These calculated values have been blurred a little, so none is exact.

The approximate r2SCAN+rVV10 with HSE06 band edges valence-band edge of PtP2 above that of Al2O3 for Pa-3 PtP2(100) on top of C2/m Al2O3(100) is about 1.1 eV.
Using approximate r2SCAN+rVV10, we find that the ideal work of separation (W_sep) for the Pm-3m ZrRh3(110)/Fddd Sc2Se3(001) interface (remark: this method failed a lab check: work of separation) is 2.3 J/m^2.
Applied to titanium interstitial migration in bixbyite indium sesquioxide (Ia-3, +4 charge state) (remark: In r2SCAN a form with the displaced host atom further from the guest, or the host further rearranged, lies up to 0.2 eV below the lowest compact form), approximate HSE06 gives the energy barrier for three-dimensional migration as about 1.54 eV.
The predicted n-type Schottky barrier for Pm-3m YPd3(100)/I4/mmm PbF4(001) (remark: this method failed a lab check: a barrier's change between two metals on one substrate), using approximate r2SCAN+rVV10 with HSE06 band edges, is 0.46 eV.
Question: For the tungsten–vacancy pair moving on the ruthenium sublattice in Ru (ruthenium metal), what is the formation energy ΔEf per vacancy in approximate r2SCAN? Answer: 3.08 eV.
Checked the approximate r2SCAN site energy w.r.t. the main interface site (substitutional, bulk-like Si) for B substituting for Ge or Si at the Si0.5Ge0.5/Si(111) heterointerface (1.95×10¹⁴ per cm²) (remark: the alloy is an ordered stand-in) and got about 0.2 eV.
Density functional theory with approximate HSE06 puts the E_bind for neutral defects (isolated defects minus complex) for the nitrogen-yttrium pair (N_O–Y_Al) in alpha-aluminium oxide at about 0.43 eV.
Result for the interface between the Si0.5Ge0.5 film and the Si(001) substrate (remark: the alloy is an ordered stand-in), approximate r2SCAN level, valence-band edge of Si0.5Ge0.5 above that of Si: about 0.35 eV.
[approximate r2SCAN+rVV10 with HSE06 band edges] The conduction-band edge of MoS2 above that of Bi2TeO5 for P63/mmc MoS2(0001) on Aem2 Bi2TeO5(100) is about -1.5 eV.
Approximate HSE06 energy of the highest saddle point for an impurity jump for the carbon–vacancy pair moving on the oxygen sublattice in corundum aluminium oxide (R-3c, -2 charge state) (remark: At the highest saddle the closed shell isn't the lowest electronic state): about 3.8 eV.
Based on approximate r2SCAN+rVV10, the work of separation without relaxation for monolayer BiOCl on Pb(111) is estimated at 0.50 J/m^2.
The entry for the interface between the Si0.5Ge0.5 film and the Si(110) substrate (remark: the alloy is an ordered stand-in) records the approximate HSE06 valence-band edge of Si0.5Ge0.5 above that of Si as about 0.43 eV.
With approximate r2SCAN, the ΔE (substituting for Ga in bulk GaN, relative to the main interface site) for Be replacing Al or Ga at the interface of AlN grown on GaN(0001) (2.85×10¹⁴ per cm²) is about 0.03 eV.
Question: For P4mm PbTiO3(100) on top of I41/a BaWO4(001), what is the valence-band edge of PbTiO3 above that of BaWO4 in approximate r2SCAN+rVV10 with HSE06 band edges? Answer: 2.5 eV.
Checked the approximate HSE06 E(+5/+3) - E_VBM for the carbon-magnesium pair (C_O–Mg_Ga) in β-gallia (remark: C_O–Mg_Ga(+5) has rearranged away from the named sites; C_O–Mg_Ga(+5) may not be converged; the host may rearrange around C_O–Mg_Ga(+3); the host may rearrange around C_O–Mg_Ga(+5)) and got about 2.1 eV.
At the approximate HSE06 level, the metastable E(−3/−4) - E_VBM for an oxygen divacancy (v_O–v_O) in wurtzite beryllia (remark: v_O–v_O(-4) may not be converged) is 8.6 eV.
